Estimated by a model fitted to DFT

We ran ML-r2SCAN+rVV10 on I4/mmm ZrH2(112) on I4/mcm Mo5Si3(100) and found that its interfacial work of separation is 3.2 J/m².
When Pm$\bar{3}$m BaMoO$_{3}$(100) covered by Fm$\bar{3}$m Al(111) is calculated with ML-r2SCAN+rVV10, the interfacial work of separation is 1.9 J/m².
When P6$_{3}$/mmc Zn(0001) covered by Pm$\bar{3}$m HoTl(110) is calculated with ML-r2SCAN+rVV10, the interfacial work of separation is 1.6 J/m².
We ran ML-r2SCAN+rVV10 on Pbam Bi$_{2}$Al$_{4}$O$_{9}$(010) covered by R$\bar{3}$m Bi(01$\bar{1}$2) (remark: this method failed a lab check: work of separation) and found that its interfacial work of separation is 0.2 J/m².
We ran ML-r2SCAN+rVV10 on P4/nmm LaOBr(001) covered by I4/mmm ZrAl$_{3}$(001) (remark: this method failed a lab check: work of separation) and found that its interfacial work of separation is 0.6 J/m².
We ran ML-r2SCAN+rVV10 on P4$_{2}$/n Hf$_{3}$Ge(100) covered by Pnma Pd$_{3}$B(001) and found that its interfacial work of separation is 4.2 J/m².
When Ca(001) on HfC(110) (rock salt structure) is calculated with ML-r2SCAN+rVV10 (remark: this method has passed no lab check, and failed one on pairs that react), the interfacial work of separation is 2.7 J/m².
We ran ML-r2SCAN+rVV10 on Fm$\bar{3}$m Pd(100) covered by P$\bar{6}$2m Pd$_{2}$Si(0001) and found that its interfacial work of separation is 3.6 J/m².